Estimates, from a fitted model

# ML-estimated band gap energy [eV]; ML-estimated coefficient of thermal expansion [10⁻⁶/K]; ML-estimated volume per atom [Å³ per atom]; ML-estimated volume modulus [GPa]
Fe4In12.74B0.26 | 0.06 14.8 21.1 74
WS0.9Se1.1 | 1.79 7.8 19.09 56
Sr2GeS4 | 3.11 14.4 25.3 39.0
Cl2SO4 | 3.49 37.8 18.18 10.7
BaRhS2 | 0.81 13.6 23.3 55
CsMnB3O7 | 2.28 11.9 13.27 50.0
K3Bi2Cl9 | 3.07 31.9 30.4 16.4
Pr3Ga(SO)3 | 2.49 11.6 18.23 102